Machine-learning estimates, not calculations

ML-r2SCAN+rVV10 predicts that rhombohedral Bi(0001) on top of cubic K2O(111) (remark: this method failed a lab check: work of separation) has a work of separation of 0.4 J/m².
ML-r2SCAN+rVV10 predicts that α-Pa(110) on top of bcc Ta(110) has a work of separation of 4 J/m².